Learned estimates of DFT results for materials that may not exist (not calculations):

According to ML-DFT (r2SCAN), KIBrF (R3m) has an ε(0) of 7.4. At the ML-hybrid DFT (HSE06) level, the radium ytterbium plutonium oxide Ra2YbPuO6 (Fm-3m) shows an ion-clamped dielectric constant of 4.30. According to ML-r²SCAN+rVV10, the Nb$_2$C(011)/CdCN$_2$(11$\bar{2}$0) interface, coincidence cell 2 (remark: this method failed a lab check) has a work of separation of 2.44 J/m2. At the ML-hybrid DFT (HSE06) level, amorphous As$_{10}$Sb$_{90}$ (remark: a learned potential made the glass) shows a predicted energy gap excluding band tails of 1.27 eV. At the ML model of a dielectric-dependent hybrid + SOC level, SrZrO3/PbTiO3 on K0.5Ag0.5NbO3(001) (remark: this method failed a lab check) shows a valence band offset ΔE$_v$ (positive if lower in PbTiO$_3$) of -1.57 eV. According to ML-optB86b-vdW, AgCr$_2$F$_7$ (Pnma) has an E$_{form}$ of -2.49 eV per atom. According to ML-r²SCAN+U, Ba$_2$ScMoO$_6$ (I$\bar{4}$2m) has a modulus of rigidity (G) of 87 GPa. At the ML-hybrid DFT (HSE06) level, the (010) surface of Cs$_2$CrO$_4$ (Pnma) (from the bulk band edges) shows an ionization potential of 7.24 eV. At the ML-r²SCAN+rVV10 level, ordered La$_2$Se$_{2.5}$S$_{0.5}$ (P$\bar{1}$) shows an E$_{form}$ of -2.33 eV per atom. At the ML-r²SCAN+rVV10 level, Pd(111) bonded to Li-ended LiAlO$_2$(101) (remark: this method failed a lab check) shows a work of separation of 0.80 J/m2. According to ML-DFT (r2SCAN), FPaRu$_2$Ge$_2$ (P$\bar{3}$m1) has a Drude plasma frequency of 3.16 eV. According to ML-DFT (r2SCAN), ZnGd3S4 (P-43m) has an E$_{form}$ of -1.92 eV per atom.